Calculated results with some random noise added

Within approximate HSE06, one F atom in an interstitial position and the F_i defect on neighbouring sites in 4H-SiC (P63mc) is found to have a pair binding energy at total charge -2 of -0.4 eV. Within approximate HSE06, C replacing a N atom next to S on the N site in w-AlN is found to have a charge-conserving binding energy for C_N(+1) + S_N(+1) → C_N–S_N(+2) of 0.06 eV. Within approximate HSE06, a K interstitial beside C substituting for Si in α-quartz SiO2 is found to have an energy released by the reaction C_Si(+1) + K_i(+1) → C_Si–K_i(+2) of 0.28 eV. Within approximate HSE06, one O atom in an interstitial position directly beside Zr occupying one La site in hexagonal La2O3 (P-3m1) (remark: the host may rearrange around O_i(+2)) is found to have a pair binding energy for a Fermi level at the host's own trapped hole's level of -0.59 eV. Within approximate HSE06, an empty O lattice site next to one P atom in place of a host Ge atom in quartz-type GeO2 (remark: P_Ge–v_O(+3) has rearranged away from the named sites; P_Ge–v_O(+3) may not be converged) is found to have a charge-conserving binding energy for P_Ge(+1) + v_O(+2) → P_Ge–v_O(+3) of -1 eV. A complex of Al at a Zn site and N at an O site in crystalline InGaZnO4, with Ga and Zn ordered in rows was studied in approximate HSE06, where its binding energy at E_F = the conduction band's bottom equals 0.71 eV. Within approximate HSE06, Pt occupying one Si site as a nearest neighbour of substitutional Ge on the Si site in silicon is found to have a binding energy, neutral complex from neutral partners of -0.18 eV. Within approximate HSE06, substitutional C on the O site immediately neighbouring the Zr-on-Hf substitution in ferroelectric orthorhombic HfO2 is found to have a neutral complex dissociation energy of 0.34 eV. Within approximate HSE06, F occupying one N site and S at a site normally held by N on neighbouring sites in wurtzite GaN is found to have a reaction energy gain for F_N(0) + S_N(+1) → F_N–S_N(+1) of 1.18 eV. Within approximate HSE06, a complex of N substituting for O and an extra, interstitial Ga atom in beta-Ga2O3 is found to have a binding energy (positive if they attract) (N_O(-1) + Ga_i(+3) → N_O–Ga_i(+2)) of 2.1 eV. A single O atom replacing S directly beside one Nb atom in place of a host Mo atom in 2H-MoS2 (P63/mmc) was studied in approximate HSE06, where its binding energy with pair and constituents neutral equals 0.12 eV. Within approximate HSE06, the La_Al-Ti_Al complex in α-Al2O3 (R-3c) is found to have a pair binding energy (La_Al(+2) + Ti_Al(+1) → La_Al–Ti_Al(+3)) of 0.01 eV. A single H interstitial and a single Zr vacancy side by side in HfZrO4 (Pc) (an ordered alloy) was studied in approximate HSE06 (remark: v_Zr–H_i(-5) may not be converged; v_Zr can rearrange into a lower defect), where its binding energy (Fermi level at the conduction band's bottom) equals -0.03 eV.